# ML estimates (not calculations)

Calculations on amorphous Zn69Ag16In15 oxide with ML-r2SCAN (remark: a learned potential made the glass) yield a static dielectric constant of 13.8.
Calculations on a-As23Ga16Cu13Te48 with ML-r2SCAN+D3 (remark: a learned potential made the glass) yield an estimated bandgap energy with band tails omitted of 1.13 eV.
With ML-r2SCAN, we obtain for AgZn on AlN(0001) an interfacial energy of 1.78 J m⁻².
Calculations on Sc4GePt (Cm, monoclinic) with ML-PBEsol+SOC yield a resistivity ρ at 300 K of 155 micro-ohm cm.
With ML-r2SCAN+rVV10, we obtain for Cu2Hg2SnSe5 (Pc) a plasma frequency of 0.35 eV.
With ML-r2SCAN with HSE06 band edges, we obtain for TaB on 6H-SiC(0001) (remark: this method failed a lab check) an electron Schottky barrier of 1.07 eV.
With ML-r2SCAN+rVV10 with HSE06 band edges, we obtain for a Hf antisite on the Mo site (HfMo) in HfTiCdCuMoO9 (P2_1/c, monoclinic) (at the defect's most favorable μ limit) (remark: further charges may be stable) an E_form (E_F at midgap) of 2.14 eV.
Calculations on Ba6Ag2O8(O2) (I4/m, tetragonal) with ML-r2SCAN, averaged at 300 K, over all directions yield an average effective mass of holes of 3.3 mₑ.
With ML-r2SCAN, we obtain for Cs3SiF7 (P4/mbm, tetragonal) an effective mass (holes) of 3.7 mₑ.
Calculations on Sc6Ni5Pd (Cmmm, orthorhombic) with ML-r2SCAN yield a bulk modulus K of 117 GPa.
With ML-HSE06, we obtain for the (-212) face of Sr5Y2N7 (P-1, triclinic) (from the bulk band edges) an IP of 2.70 eV.
With ML-r2SCAN+rVV10, we obtain for amorphous 52GeO2·48SiO2 (remark: a learned potential made the glass) a formation energy per atom of -2.31 eV per atom.
With ML-r2SCAN+rVV10, we obtain for Pt(111) on NbN(110) (rock salt structure) (remark: this method failed a lab check) a W_sep of 4.00 J m⁻².
Calculations on Zr3Mn2N (P-3m1) with ML-r2SCAN yield a resistivity ρ at 300 K of 95 micro-ohm cm.
Calculations on Al6ZnSn (Amm2) with ML-r2SCAN yield a resistivity ρ at 300 K of 5.6 micro-ohm cm.
With ML-r2SCAN, we obtain for the (110) face of SmPdFe (Pnma, orthorhombic) a work function Φ of 3.38 eV.
Calculations on TiMn2C2 (P-3m1) with ML-r2SCAN yield a bulk modulus K of 197 GPa.
Calculations on Sr2As7I (P2_1/m, monoclinic) with ML-r2SCAN+D4 yield a ΔE_f of -0.72 eV per atom.
Calculations on Si3GeIr4O6 (I4mm, tetragonal) with ML-HSE06 yield an estimated VBM–CBM gap of 0.05 eV.
With ML-DD-RSH-CAM, we obtain for a N vacancy defect (VN) in beryllium silicon nitride (Pna2_1, orthorhombic) (remark: further charges may be stable) a transition level ε(0/−1) measured from the VBM of 5.74 eV.
Calculations on the (221) surface of MgBe3Se4 (P-43m) with ML-r2SCAN+rVV10 yield an IP of 6.16 eV.
With ML-r2SCAN+U, we obtain for BiMn3O8 (P4_332, cubic) a conduction-band effective mass of 1.61 mₑ.
Calculations on Cu(001) on Y2Si2O7(110) (thortveitite structure) with ML-r2SCAN+rVV10 with HSE06 band edges yield an electron Schottky barrier of 2.38 eV.
Calculations on the (111) surface of Sc3Ti3Al3V12Fe4Co3 (F-43m) with ML-r2SCAN yield a work function Φ of 3.70 eV.